compound	symmetry	theory	reflectance (633 nm) [%]
orthorhombic La<sub>3</sub>Ta<sub>11</sub>Te<sub>21</sub>Ir<sub>4</sub>	No. 38	ML-DFT-r2SCAN	42
rhombohedral La<sub>3</sub>Cu<sub>8</sub>Al	No. 160	ML-DFT-r2SCAN	61
CaLaZn4Ge2	P-6m2	ML-DFT-r2SCAN	53
tetragonal Sc<sub>4</sub>Na<sub>2</sub>O	No. 139	ML-DFT-r2SCAN	52
orthorhombic Zr<sub>2</sub>Sc<sub>3</sub>Zn<sub>3</sub>Cu<sub>4</sub>	No. 71	ML-DFT-r2SCAN	55
orthorhombic Au<sub>5</sub>PtBi<sub>2</sub>	No. 55	ML-DFT-r2SCAN	61
hexagonal Ta<sub>3</sub>Cu<sub>2</sub>Ni<sub>4</sub>As<sub>3</sub>	No. 193	ML-DFT-r2SCAN	51
Ta2PtZn	Pmmm	ML-DFT-r2SCAN	55
Zr4N3	I4/mmm	ML-DFT-r2SCAN	59
tetragonal MnAlIr<sub>2</sub>	No. 123	ML-DFT-r2SCAN	50
tetragonal Ga<sub>2</sub>RuCuSe<sub>2</sub>O<sub>2</sub>	No. 115	ML-DFT-r2SCAN	33
rhombohedral La<sub>3</sub>Y<sub>3</sub>AgSe<sub>8</sub>	No. 166	ML-r²SCAN+rVV10	14
tetragonal LaAl<sub>2</sub>Si<sub>2</sub>	No. 139	ML-DFT-r2SCAN	56
tetragonal Nb<sub>7</sub>C<sub>2</sub>	No. 139	ML-DFT-r2SCAN	58
CrRh4Co4	P1	ML-DFT-r2SCAN	69
cubic Ba<sub>4</sub>SnTe<sub>3</sub>	No. 221	ML-r²SCAN+rVV10	21
trigonal La<sub>4</sub>Hf<sub>8</sub>Zn<sub>8</sub>Cu<sub>5</sub>Rh<sub>7</sub>	No. 157	ML-DFT-r2SCAN	54
orthorhombic PtCu<sub>5</sub>S<sub>2</sub>	No. 71	ML-DFT-r2SCAN	43
La2PtIr4P4	Fmmm	ML-DFT-r2SCAN	47
La2AgGa	P4/mmm	ML-DFT-r2SCAN	59
tetragonal Fe<sub>12</sub>Au<sub>3</sub>Zn	No. 123	ML-DFT-r2SCAN	62
orthorhombic Sc<sub>2</sub>HfRu<sub>2</sub>	No. 65	ML-DFT-r2SCAN	52
MoNi4Co	F-43m	ML-DFT-r2SCAN	69
tetragonal Sm<sub>2</sub>GaSn<sub>3</sub>Pt<sub>8</sub>	No. 123	ML-DFT-r2SCAN	56
orthorhombic CaLi<sub>4</sub>Al<sub>2</sub>	No. 65	ML-DFT-r2SCAN	71
Y2Ni2Fe	Immm	ML-DFT-r2SCAN	56
tetragonal Ca<sub>2</sub>SiNi<sub>6</sub>Pb<sub>12</sub>	No. 123	ML-r²SCAN+rVV10	60
tetragonal La<sub>4</sub>MgZn	No. 123	ML-DFT-r2SCAN	62
orthorhombic SrZrAs<sub>2</sub>Ge<sub>2</sub>	No. 44	ML-DFT-r2SCAN	45
CaHf2Pt2	Cm	ML-DFT-r2SCAN	48
orthorhombic Ti<sub>6</sub>ZnAg<sub>5</sub>	No. 65	ML-DFT-r2SCAN	55
hexagonal La<sub>2</sub>Co<sub>7</sub>Ir<sub>12</sub>	No. 174	ML-DFT-r2SCAN	65